Approximate values from a learned model for known or invented materials

lanthanum monosulfide/germanium(001) stack by ML-r2SCAN => interface energy 0.66 J/m²